Surrogate-model predictions

Calculations on Al3Sc(111) on ScPO4(100) (zircon structure) with estimated r2SCAN+rVV10 (remark: this method failed a lab check: a work of adhesion's change between two substrates) yield a work of separation of 0.67 J/m2.
Calculations on a film of ScPt3(111) on ThRh3(100) with estimated r2SCAN+rVV10 yield a work of separation of 3.98 J/m2.
Calculations on a film of HfSiS(001) on NaCl(100) with estimated r2SCAN+rVV10 (remark: this method failed a lab check: work of separation) yield a work of separation of 0.23 J/m2.
With estimated r2SCAN+rVV10, we obtain for Pnma Ni2Si(101) on Cmmm Ta5B6(010) a work of separation of 5.19 J/m2.
Calculations on a film of Ti5Si4(101) on Nb4N5(001) with estimated r2SCAN+rVV10 yield a work of separation of 2.73 J/m2.
Calculations on a film of ScAl3(100) on Cu3Au(100) with estimated r2SCAN+rVV10 yield a work of separation of 3.39 J/m2.
With estimated r2SCAN+rVV10, we obtain for a film of V5Si3(110) on GdVO4(100) (remark: this method failed a lab check: work of separation) a work of separation of 2.16 J/m2.
With estimated r2SCAN+rVV10, we obtain for a film of Nb(100) on InI(111) (remark: this method failed a lab check: work of separation) a work of separation of 1.73 J/m2.
Calculations on a film of Au(100) on ZnAl2O4(100) with estimated r2SCAN+rVV10 (remark: this method failed a lab check: work of separation) yield a work of separation of 1.04 J/m2.
With estimated r2SCAN+rVV10, we obtain for a film of RbCaF3(110) on La3TaO7(001) a work of separation of 1.05 J/m2.
With estimated r2SCAN+rVV10, we obtain for a film of MnPt(110) on TbZn(111) a work of separation of 3.37 J/m2.
With estimated r2SCAN+rVV10, we obtain for Ibam SiS2(010) on Fd-3m Ge(110) a work of separation of 0.21 J/m2.